- Ba2Al2Se5 [Aea2]: ML-r2SCAN+rVV10 bulk modulus K 32.6 GPa
- AlLiMn<sub>2</sub> [#122]: ML-r2SCAN meta-GGA bulk modulus K 60 GPa
- CH<sub>6</sub>N<sub>6</sub>O<sub>5</sub> [#2]: ML-r2SCAN+rVV10 bulk modulus K 19.7 GPa
- IrTiW<sub>2</sub> [#216]: ML-r2SCAN meta-GGA bulk modulus K 280 GPa
- C<sub>5</sub>NbZr<sub>4</sub> [#139]: ML-r2SCAN meta-GGA bulk modulus K 249 GPa
- BiIn<sub>3</sub>Pb<sub>2</sub>S<sub>8</sub> [#12]: ML-r2SCAN meta-GGA bulk modulus K 59 GPa
- Al2GaCuNi12B2 [P3m1]: ML-r2SCAN meta-GGA bulk modulus K 210 GPa
- Cr7VN8 [P21/c]: ML-r2SCAN+rVV10 bulk modulus K 275 GPa
- Bi<sub>4</sub>CsHf<sub>3</sub>Sb [#47]: ML-r2SCAN meta-GGA bulk modulus K 25.6 GPa
- Lu3Mg4 [I4/mmm]: ML-r2SCAN meta-GGA bulk modulus K 45.0 GPa
- Y2CdGa4GeW4C2 [P-1]: ML-r2SCAN meta-GGA bulk modulus K 144 GPa
- Mg2Be3Ag [P-3]: ML-GGA-PBEsol bulk modulus K 76 GPa